# Surrogate-model predictions for known or invented materials (not simulated directly)

| Crystal | Space group | System | Theory | Remark | E(+1/0) - E_VBM [eV] |
|---|---|---|---|---|---|
| AlPSiSr₂ | P2₁/m | aluminum-on-strontium antisite defect | ML-r2SCAN+rVV10 with HSE06 band edges | further charges may be stable | 0.62 |
| Ba₃OSi | Pnma | oxygen-on-silicon antisite defect | ML-DD-RSH-CAM | further charges may be stable | 0.31 |
| O₁₆Pb₇Zr | I2₁3 | zirconium-site vacancy | ML-DFT-HSE06 | further charges may be stable | 1.29 |
| GeRhTe₃ | R3̄ | fluorine substituting for tellurium | ML-DD-RSH-CAM | further charges may be stable | 0.25 |
| CdCu₂GeTe₄ | I4̄2m | yttrium substituting for germanium | ML-r2SCAN+rVV10 with HSE06 band edges | further charges may be stable | 0.04 |
| Cu₃Se₄V | P4̄3m | iodine substituting for selenium | ML-DFT-HSE06 | further charges may be stable | 0.38 |
| Se₂Si | Ibam | fluorine substituting for selenium | ML-r2SCAN+rVV10 with HSE06 band edges | further charges may be stable | 1.11 |
| CeP₂S₆Tl | P2₁/c | yttrium substituting for cerium | ML-DFT-HSE06 | further charges may be stable | 1.55 |